* IrPtAg4Ge2 [P-6m2]: ML-r2SCAN meta-GGA reflectance (633 nm) 56.4 %
* strontium actinium manganese oxide Sr2AcMn2O7 [I4/mmm]: ML-r2SCAN+U reflectance (633 nm) 12.0 %